- Ag2InS2 [P1]: ML-DFT-r2SCAN electron effective mass 0.4 electron masses
- B₁₂H₁₆BrNO₃ [P-1, no. 2]: ML-r2SCAN+rVV10 electron effective mass 8 electron masses
- MnCr₂SiSe₅O₂ [P-1, no. 2]: ML-r2SCAN+rVV10 electron effective mass 1.8 electron masses
- C₂H₂CuN₃ [P2₁2₁2₁, no. 19]: ML-r2SCAN+rVV10 electron effective mass 2.2 electron masses
- CsAuGeS₄ [P-1, no. 2]: ML-r2SCAN+rVV10 electron effective mass 1.2 electron masses
- RbHg(BrO₃)Cl₂ [P6₃/mmc, no. 194]: ML-DFT-r2SCAN electron effective mass 1.4 electron masses
- RbAmCl₆ [R3m, no. 160]: ML-r2SCAN+U+rVV10 electron effective mass 8 electron masses
- Li₂FeO₂ [P3₁, no. 144]: ML-r2SCAN+U electron effective mass 0.8 electron masses
- Ba2Ni4Ge6TeO21 [P-3m1]: ML-r2SCAN+U electron effective mass 0.5 electron masses
- KTl₃Cl₄ [Cmmm, no. 65]: ML-r2SCAN+rVV10 electron effective mass 0.4 electron masses
- CuMnBO₃ [P1, no. 1]: ML-r2SCAN+U electron effective mass 0.7 electron masses
- PrScWO₆ [P312, no. 149]: ML-DFT-r2SCAN electron effective mass 2.2 electron masses
- LiTaRuSb [C222₁, no. 20]: ML-DFT-r2SCAN electron effective mass 0.6 electron masses
- RbNa₆IrO₆ [R-3m, no. 166]: ML-DFT-r2SCAN electron effective mass 18 electron masses
- Ca₄CrAg₂I₁₁Cl₂ [P-1, no. 2]: ML-r2SCAN+rVV10 electron effective mass 7 electron masses
- AgRaAlF₆ [P-31c, no. 163]: ML-DFT-r2SCAN electron effective mass 0.6 electron masses
- SrSb2Xe5F22 [Fmmm]: ML-DFT-r2SCAN electron effective mass 1.4 electron masses
- Sn₄O₅ [I4/m, no. 87]: ML-r2SCAN+U electron effective mass 0.5 electron masses
- nickel formate dihydrate [P2₁/c, no. 14]: ML-r2SCAN+rVV10 electron effective mass 19 electron masses
- Tl₂HgThBr₆ [P-1, no. 2]: ML-r2SCAN+rVV10 electron effective mass 1.8 electron masses
- Sc₂MnNiO₆ [P1, no. 1]: ML-r2SCAN+U electron effective mass 4 electron masses
- SrBiCuOS₂ [P2₁/m, no. 11]: ML-DFT-r2SCAN electron effective mass 0.6 electron masses
- Cs₂PtI₄ [I4/mmm, no. 139]: ML-r2SCAN+rVV10 electron effective mass 0.6 electron masses
- FrK4Br5 [Immm]: ML-r2SCAN+rVV10 electron effective mass 0.4 electron masses
- LiGe₂VO₆ [P2₁/c, no. 14]: ML-r2SCAN+U electron effective mass 29 electron masses
- LuMo₃O₈ [P1, no. 1]: ML-r2SCAN+U electron effective mass 4 electron masses
- Mn₂In₂O₇ [Fd-3m, no. 227]: ML-r2SCAN+rVV10 electron effective mass 0.7 electron masses
- C₁₄H₈N₆S₂ [P-6c2, no. 188]: ML-r2SCAN+rVV10 electron effective mass 4 electron masses
- NaTl₅Br₆ [C2/m, no. 12]: ML-r2SCAN+rVV10 electron effective mass 0.4 electron masses
- BaTa₂S₄ [Pbcm, no. 57]: ML-DFT-r2SCAN electron effective mass 0.7 electron masses
- C₂₂H₁₈Br₄S₄ [C2/m, no. 12]: ML-r2SCAN+rVV10 electron effective mass 3 electron masses
- HgGa₄As₄S [Cm, no. 8]: ML-r2SCAN+rVV10 electron effective mass 0.06 electron masses